ML estimates.

When an orthorhombic RuAs2(010)/TiO2(110) (P42/mnm) junction is calculated with ML-r²SCAN+rVV10 (remark: this method failed a lab check), the work of separation is 0.54 J/m².